Machine-learning estimates, not calculations

monoclinic ZrO2 in P21/c, first-neighbour pair formed by a single B atom replacing Zr and substitutional Ni on the Zr site / ML-estimated HSE06 / binding energy (positive if they attract) (Fermi level at the conduction band's bottom) 0.01 eV
diamond cubic Si in Fd-3m, Al on Si's site next to interstitial vanadium (V, which isn't a vacancy) / surrogate HSE06 / pairing energy (isolated defects minus complex) for (Al<sub>Si</sub>-vanadium<sub>i</sub>)<sup>0</sup> formed from Al<sub>Si</sub><sup>-</sup> + vanadium<sub>i</sub><sup>+</sup> 0.71 eV
zinc-blende InP in F-43m, one Ga atom in place of a host P atom and C at an interstitial site side by side / ML-HSE06 / binding energy (positive if they attract) (Fermi level at mid-gap) 1.62 eV
bulk 2H-MoS2, Si on the Mo site next to a F interstitial / surrogate HSE06 / complex binding energy with E_F at the conduction band's bottom -0.56 eV